Estimated by a model fitted to DFT

With ML-r2SCAN+rVV10, we obtain for a HgIn(011̄2) (R3̄m)/Ta(110) (Im3̄m) junction a work of separation of 2.6 J m⁻². With ML-r2SCAN+rVV10, we obtain for a Mo₂B(101) (I4/mcm)/YSi₂(101̄1) (P6/mmm) junction a work of separation of 3.7 J m⁻². With ML-r2SCAN+rVV10, we obtain for P42/nmc HfO2(100) on Fm-3m Mg2Si(110) a work of separation of 1.6 J m⁻². With ML-r2SCAN+rVV10, we obtain for a BaAg₂(112) (Imma)/Ag(100) (Fm3̄m) junction a work of separation of 1.7 J m⁻². With ML-r2SCAN+rVV10, we obtain for Fd-3m YNi2(111) on C2/c GdNbO4(010) (remark: this method failed a lab check: work of separation) a work of separation of 1.9 J m⁻². Calculations on a TiAl₃(001) (I4/mmm)/ZrPtGe(001) (Pnma) junction with ML-r2SCAN+rVV10 yield a work of separation of 3.8 J m⁻². With ML-r2SCAN+rVV10, we obtain for a PtTe₂(0001) (P3̄m1)/Ti₈C₅(0001) (R3̄m) junction a work of separation of 2.6 J m⁻². Calculations on a Co(111) (Fm3̄m)/ZnS(110) (F4̄3m) junction with ML-r2SCAN+rVV10 (remark: this method failed a lab check: work of separation) yield a work of separation of 1.6 J m⁻². Calculations on a Ta₂N(101̄0) (P3̄1m)/Re(101̄1) (P6₃/mmc) junction with ML-r2SCAN+rVV10 yield a work of separation of 4.8 J m⁻². Calculations on Pm-3m Ti3AlN(110) on P-43m Cu3TaSe4(110) with ML-r2SCAN+rVV10 (remark: this method failed a lab check: work of separation) yield a work of separation of 2.6 J m⁻². With ML-r2SCAN+rVV10, we obtain for a Zr(101̄1) (P6₃/mmc)/V₂AlC(101̄0) (P6₃/mmc) junction a work of separation of 3 J m⁻². Calculations on Pm-3m Sc3InN(100) on Pm-3m LaSn3(100) with ML-r2SCAN+rVV10 yield a work of separation of 2.1 J m⁻². Calculations on Fm-3m Cu(111) on Fd-3m C(100) with ML-r2SCAN+rVV10 (remark: this method failed a lab check: work of separation) yield a work of separation of 3.1 J m⁻². Calculations on a MoO₂(010) (P2₁/c)/SrPd₅(0001) (P6/mmm) junction with ML-r2SCAN+rVV10 yield a work of separation of 1.9 J m⁻². With ML-r2SCAN+rVV10, we obtain for Pm-3m KMgF3(100) on Pm-3m Na3OCl(100) a work of separation of 1 J m⁻². Calculations on a LiGa(111) (Fd3̄m)/MnO₂(101) (P4₂/mnm) junction with ML-r2SCAN+rVV10 (remark: this method failed a lab check: work of separation) yield a work of separation of 2.3 J m⁻². With ML-r2SCAN+rVV10, we obtain for a TbAs(100) (Fm3̄m)/CaCd₂P₂(101̄1) (P3̄m1) junction (remark: this method failed a lab check: work of separation) a work of separation of 0.9 J m⁻². Calculations on a TiSi₂(010) (Cmcm)/Mo₂C(111) (Pbcn) junction with ML-r2SCAN+rVV10 yield a work of separation of 4.3 J m⁻². Calculations on CaCO₃(101̄4) covered by Ta(110) with ML-r2SCAN+rVV10 (remark: this method failed a lab check: a work of adhesion's change between two substrates) yield a work of separation of 1 J m⁻². Calculations on P3121 IrGe4(0001) on P63mc ZnO(0001)A with ML-r2SCAN+rVV10 (remark: this method failed a lab check: work of separation) yield a work of separation of 2.4 J m⁻². Calculations on a PtGe₂(010) (Pnnm)/TaRu(101) (P4/mmm) junction with ML-r2SCAN+rVV10 yield a work of separation of 3.2 J m⁻². With ML-r2SCAN+rVV10, we obtain for a LiZn(111) (Fd3̄m)/Gd₂BiO₂(101) (I4/mmm) junction a work of separation of 1.3 J m⁻². Calculations on a Sm₂O₂S(0001) (P3̄m1)/MgMoN₂(101̄0) (P6₃/mmc) junction with ML-r2SCAN+rVV10 yield a work of separation of 1.2 J m⁻². With ML-r2SCAN+rVV10, we obtain for a CsCl(100) (Pm3̄m)/YCuS₂(100) (Pnma) junction a work of separation of 0.8 J m⁻². Calculations on P4/mmm MnIr(110) on Pnma SrCaGe(001) with ML-r2SCAN+rVV10 (remark: this method failed a lab check: work of separation) yield a work of separation of 2.3 J m⁻². With ML-r2SCAN+rVV10, we obtain for a FeAl₆(100) (Cmcm)/Re(101̄1) (P6₃/mmc) junction a work of separation of 4.6 J m⁻². Calculations on a V(110) (Im3̄m)/CoSi(110) (P2₁3) junction with ML-r2SCAN+rVV10 yield a work of separation of 4.5 J m⁻². Calculations on I4/mcm Zr2Ni(110) on P63/mmc Os(0001) with ML-r2SCAN+rVV10 yield a work of separation of 5 J m⁻². Calculations on a CuAl₂(110) (I4/mcm)/Ca₃BN₃(110) (P4/mmm) junction with ML-r2SCAN+rVV10 (remark: this method failed a lab check: work of separation) yield a work of separation of 1.9 J m⁻². Calculations on Fm-3m HoTe(100) on Pnma NiSi(111) with ML-r2SCAN+rVV10 yield a work of separation of 2 J m⁻². With ML-r2SCAN+rVV10, we obtain for P4/nmm PbClF(001) on P42/mnm MgF2(100) a work of separation of 0.2 J m⁻². Calculations on a TiO₂(100) (P4₂/mnm)/NaScO₂(101̄1) (R3̄m) junction with ML-r2SCAN+rVV10 yield a work of separation of 0.8 J m⁻².